Surrogate-model predictions

## monoclinic HfO2, silicon atom occupying a hafnium site paired with an extra, interstitial sodium atom
ML-predicted HSE06 results
association energy for Si_Hf(-2) + Na_i(+1) → Si_Hf–Na_i(-1): 1.35 eV

## 4H-SiC, Ga-on-C substitution next to Sn occupying one C site
ML-estimated HSE06 results
fixed-charge binding energy (q = +2): 0.71 eV